Learned estimates of DFT results for real and hypothetical materials (not simulated directly)

| compound | space group | system | method | remark | result |
|---|---|---|---|---|---|
| hafnium titanium antimonide HfTi4Sb8 | P3m1 | - | ML-r²SCAN | - | shear modulus 48.4 GPa |
| manganese tungsten oxide MnW2O6 | P4_2/mnm | - | ML-r2SCAN+U | - | bulk modulus 202 GPa |
| melt-quenched amorphous germanium-selenium-sulfur (18 at.% Ge, 16 at.% Se and 66 at.% S) | - | - | ML-r2SCAN+D3 | a learned potential made the glass | formation energy -0.09 eV/atom |
| lithium tin selenide Li2SnSe3 | Cmc2_1 | (110) facet | ML-r2SCAN+rVV10 | - | ionization potential 6.13 eV |
| melt-quenched amorphous Hf18.4Al12.8Zr4.3O64.5 | - | - | ML-r2SCAN+rVV10 | a learned potential made the glass | formation energy -3.56 eV/atom |
| RbPmPa3AlO11 | P-1 | - | ML-r²SCAN | - | electronic permittivity by r2SCAN 4.02 |
| titanium nitride Ti8N5 | C2/m | (001) facet | ML-r²SCAN | - | surface energy 2.43 J/m2 |
| Pt3Sn8Si5As8 | P-4m2 | - | ML-r²SCAN | - | shear modulus 39.6 GPa |
| calcium cobalt silicide CaCo2Si2 | I4/mmm | - | ML-r²SCAN | - | resistivity at 300 K 10.9 μΩ cm |
| titanium tin oxide Ti2SnO6 | P2_1/c | (10-1) facet, from the bulk band edges | ML-r²SCAN | - | ionization potential 8.01 eV |
| RbInMo2O8 | Pnma | - | ML-r²SCAN | - | electron effective mass 5.1 m_e |
| N-terminated diamond(100) with a TiCr2 overlayer | - | - | ML-r2SCAN with HSE06 band edges | this method failed a lab check | electron barrier 3.42 eV |